Approximate values from a learned model (not first-principles results)

crystal & method & remark & interface separation energy [J/m^2] \\
\hline
Rh(001) on WC-terminated W$_2$C(110) & ML-r²SCAN+rVV10 & this method failed a lab check & 5.1 \\
Sc(0001) on V-terminated V$_2$AlC(0001) & ML-r²SCAN+rVV10 & this method failed a lab check & 3.7 \\
Rh(001) on TaN-terminated tungsten carbide-structured TaN(10$\bar{1}$1) & ML-r²SCAN+rVV10 & this method failed a lab check & 4.6 \\
Bi(0001) on ScPO$_4$(100) & ML-r²SCAN+rVV10 & this method failed a lab check & 0.3 \\
In(101) on TiSi-terminated Ti$_5$Si$_3$(10$\bar{1}$1) & ML-r²SCAN+rVV10 & this method failed a lab check & 2.1 \\
Cd(0001) on WB(112) & ML-r²SCAN+rVV10 & this method failed a lab check & 1.7 \\
Al$_3$Sc(111) on MoB(110) & ML-r²SCAN+rVV10 & this method failed a lab check & 3.1 \\
Cu(001) on C-ended Ti3AlC(111) (antiperovskite structure) & ML-r²SCAN+rVV10 & this method failed a lab check & 3.7 \\
Pd(001) on NaTaO$_3$(001) & ML-r²SCAN+rVV10 & this method failed a lab check & 1.1 \\
CoAl(110) on AlN(11$\bar{2}$0) & ML-r²SCAN+rVV10 & this method failed a lab check & 2.1 \\
Cr(110) on BeO(10$\bar{1}$0) & ML-r²SCAN+rVV10 & this method failed a lab check & 1.1 \\
CuAu(101) on TaSi2(0001) (C40 structure) & ML-r²SCAN+rVV10 & this method failed a lab check & 3.0 \\
Os(0001) on LiF(001) & ML-r²SCAN+rVV10 & this method failed a lab check & 0.4 \\
Y(0001) on ZnAl$_2$O$_4$(001) & ML-r²SCAN+rVV10 & this method failed a lab check & 2.1 \\
Au(001) on La$_2$O$_3$(0001) & ML-r²SCAN+rVV10 & this method failed a lab check & 0.8 \\
Sn(100) on GaPO$_4$(01$\bar{1}$2) & ML-r²SCAN+rVV10 & this method failed a lab check & 0.5 \\
Au(111) on NbSi$_2$(0001) & ML-r²SCAN+rVV10 & this method failed a lab check & 2.7 \\
Nb(110) on Li$_2$O(111) & ML-r²SCAN+rVV10 & this method failed a lab check & 0.7 \\
Ag(001) on NaCl(110) & ML-r²SCAN+rVV10 & this method failed a lab check & 0.5 \\
Co(0001) on YOF(0001) & ML-r²SCAN+rVV10 & this method failed a lab check & 0.5 \\
Pb(001) on TaN-terminated Ta$_2$N(10$\bar{1}$1) & ML-r²SCAN+rVV10 & this method failed a lab check & 1.3 \\
Rh(111) on Zr-terminated CaZrO$_3$(010) & ML-r²SCAN+rVV10 & this method failed a lab check & 1.7 \\
Ni(111) on CaWO$_4$(112) & ML-r²SCAN+rVV10 & this method failed a lab check & 0.9 \\
Mg(0001) on HfC(110) (rock salt structure) & ML-r²SCAN+rVV10 & this method failed a lab check & 3.1 \\
Ir(001) on Ni$_2$Si(101) & ML-r²SCAN+rVV10 & this method failed a lab check & 5.0 \\
Ni(001) on AlN(11$\bar{2}$0) & ML-r²SCAN+rVV10 & this method failed a lab check & 2.5 \\
Sr(111) on ZrN(001) (rock salt structure) & ML-r²SCAN+rVV10 & this method failed a lab check & 1.1 \\
Bi(0001) on W$_2$B(101) & ML-r²SCAN+rVV10 & this method failed a lab check & 2.0 \\
Ag(001) on RuO$_2$(110) & ML-r²SCAN+rVV10 & this method failed a lab check & 1.5 \\
Au(111) on Al-terminated Ti$_2$AlC(0001) & ML-r²SCAN+rVV10 & this method failed a lab check & 3.0 \\
Ta(110) on BaO-terminated BaTiO$_3$(001) & ML-r²SCAN+rVV10 & this method failed a lab check & 1.2 \\
Pb(111) on MoN-terminated MoN(11$\bar{2}$0) & ML-r²SCAN+rVV10 & this method failed a lab check & 1.7 \\